Approximate values: calculated results with some random noise added.

[approximate HSE06] The metastable transition level below conduction band (+6/+5) for a pair made of carbon substituting for oxygen and fluorine substituting for oxygen in ordered Hf$_{0.5}$Zr$_{0.5}$O$_{2}$ (Pc, ordered mixed crystal) (remark: the host may rearrange around C_O–F_O(+5)) is 4.4 eV.
Entry for hexagonal MoTe$_{2}$(0001) with an orthorhombic NiSi(111) overlayer (remark: this method failed a lab check: a barrier's change between two metals on one substrate): approximate r2SCAN+rVV10 with HSE06 band edges electron barrier = about 0.57 eV.
We consider Hf2Ni on InGaP2(001) (remark: this method failed its lab check), for which the approximate r2SCAN with HSE06 band edges electron barrier is 0.1 eV.
In approximate r2SCAN with HSE06 band edges, the electron barrier associated with TiB$_{2}$/InGaP$_{2}$(001) (remark: this method failed a lab check: a barrier's change between two contacts on one III–V crystal; this method failed a lab check: a barrier's change between two nitrides or other such compounds on Si or Ge) is 0.85 eV.
With exchange and correlation described by approximate r2SCAN, the segregation energy at the deepest site for rhodium in copper at 750 K is -0.62 eV.
Approximate r2SCAN+rVV10 unrelaxed work of separation for monolayer antimonene on W(100) (remark: the sheet didn't stay whole): 4.3 J/m².
The approximate HSE06 prediction for the binding energy (positive if they attract) (B_N(-1) + v_N(0) → B_N–v_N(-1)) of a pair made of boron on the nitrogen site and a missing nitrogen atom in hexagonal BN (remark: B_N–v_N(-1) has rearranged away from the named sites) is 1.59 eV.
Question: For Al on Ga's site next to S on O's site in β-Ga2O3 (C2/m) (remark: the host may rearrange around Al_Ga–S_O(+4)), what is the transition level below conduction band (+4/+2) in approximate HSE06? Answer: 3.17 eV.
Approximate PBE0 | a pair made of scandium substituting for hafnium and tantalum substituting for hafnium in polar orthorhombic HfO$_{2}$ (Pca2$_{1}$) | binding energy (positive if they attract) (Sc_Hf(0) + Ta_Hf(+1) → Sc_Hf–Ta_Hf(+1)) | about -0.15 eV
In this work, the migration barrier (in all three dimensions) for $\mathrm{Cu_{i}}$ diffusion in diamond-cubic Ge (Fd$\bar{3}$m, charge state +1) (remark: The lowest form's or the saddle's largest moves, in the smaller cell and then in HSE06, add up to over 0.8 Å, so HSE06's value is less sure) at the approximate r2SCAN level is about 0.02 eV.
The approximate HSE06 prediction for the migration barrier (in all three dimensions) of $\mathrm{Hf_{i}}$ diffusion in bixbyite In$_{2}$O$_{3}$ (Ia$\bar{3}$, charge state +4) (remark: In r2SCAN a form with the displaced host atom further from the guest, or the host further rearranged, lies up to 0.9 eV below the lowest compact form) is about 2.11 eV.
The entry for P-31m Ta2N(0001) on Fm-3m LaN(100) (remark: this method failed a lab check: work of separation) records the approximate r2SCAN+rVV10 work of separation as about 2.7 J/m².
Applied to BiI3 on In2Se3-down, approximate r2SCAN+rVV10 with HSE06 band edges gives the electron barrier from the lower sheet into the upper as -0.5 eV.
Entry for a (11$\bar{2}$3) grain boundary in ruthenium with interstitial sulfur at both site 2 and site 3: approximate r2SCAN segregation energy per defect = -2.31 eV.
